Surrogate-model predictions

According to estimated r²SCAN+rVV10, the CrB-type TaB(111)/hexagonal FeSn(101̄0) interface has a work of separation of 2.92 J m⁻².
According to estimated r²SCAN+rVV10, Ta(110) on B-ended MoB2(0001) (rhombohedral MoB2 structure) (remark: this method has passed no lab check, and failed one on pairs that react) has a work of separation of 6.12 J m⁻².
At the estimated r²SCAN+rVV10 level, the CsCl-type YbPd(111)/rhombohedral Fe₂O₃(011̄2) interface (remark: this method failed a lab check: work of separation) shows a work of separation of 2.1 J m⁻².
At the estimated r²SCAN+rVV10 level, the cubic ZnSe(100)/hexagonal ZnS(101̄0) [4H polytype] interface shows a work of separation of 0.59 J m⁻².
At the estimated r²SCAN+rVV10 level, the rhombohedral B₁₃C₂(011̄2)/hexagonal PtSn(101̄0) interface shows a work of separation of 2.62 J m⁻².
According to estimated r²SCAN+rVV10, P4/nmm LaOCl(001) on Cmcm InPO4(001) has a work of separation of 0.51 J m⁻².
According to estimated r²SCAN+rVV10, the α-CdP₂(100)/antifluorite Na₂O(110) interface has a work of separation of 1.01 J m⁻².
At the estimated r²SCAN+rVV10 level, Pm-3m YZn(100) on Pnma Ca2SiO4(100) (remark: this method failed a lab check: work of separation) shows a work of separation of 1.04 J m⁻².
At the estimated r²SCAN+rVV10 level, the fcc Pd(100)/hexagonal PdTe(101̄0) interface shows a work of separation of 2.51 J m⁻².
At the estimated r²SCAN+rVV10 level, Pm-3m CsPbCl3(110) on Pna21 MgGeN2(010) shows a work of separation of 0.59 J m⁻².
At the estimated r²SCAN+rVV10 level, the cubic YPt₃(110)/hexagonal Co(101̄0) interface shows a work of separation of 4.24 J m⁻².
At the estimated r²SCAN+rVV10 level, the TiSi₂(111) [Fddd]/tetragonal CuBSe₂(101) interface (remark: this method failed a lab check: work of separation) shows a work of separation of 1.6 J m⁻².